Fr3RaLa2B3O10 (C2/m), O vacancy by ML-r2SCAN with HSE06 band edges (remark: further charges may be stable) -> transition level above valence band (+1/0) 3.69 eV
SrSc8CoSi11 (Cmmm), (131) surface by an ML model of the study of adsorption in HSE06+D4 (starting from r2SCAN's structures) -> adsorption energy of O by HSE06+D4 -2.45 eV
Sc4IrPt2 (I4/mmm) by ML-PBEsol -> shear modulus 52 GPa
ScNi2Ga/AlGaAs2(110) Schottky junction by ML-r2SCAN -> interface energy 0.24 J/m²